| compound | space group | system | functional | result |
|---|---|---|---|---|
| cubic Rb2KYF6 | - | - | ML-r2SCAN meta-GGA | maximum phonon gap 146 1/cm |
| tetragonal FeTi15O32 | I-4m2, tetragonal | - | ML-r²SCAN+U | constant-volume specific heat (Cv, 298 K) 0.686 J/g·K |
| tetragonal Ca2Ni4SnPb3 | P-4m2, tetragonal | - | ML-r2SCAN meta-GGA | average sound velocity 1.73 km s⁻¹ |
| hexagonal Mn3Ga10 | P63/mmc, hexagonal | - | ML-r2SCAN meta-GGA | vibrational free energy F_vib at T = 200 K 4.2 meV per atom |
| monoclinic Ca2Mg3Ir2 | C2/m, monoclinic | - | ML-r2SCAN meta-GGA | ε_2 at 633 nm 14.1 |
| orthorhombic Ca2Ga4Zn3 | Cmce, orthorhombic | - | ML-r2SCAN meta-GGA | interband contribution to ε_2 at 0.5 eV 98 |
| Ta2O5 (111) [C2/c]/LaVO4 (001) [P21/c] interface | - | - | ML-r²SCAN+rVV10 | dipole potential step across the interface 0.51 eV |
| K2GeUO6 | P-31c | (0001) surface, from the bulk band edges | ML-r2SCAN meta-GGA | E_vac − E_CBM 2.25 eV |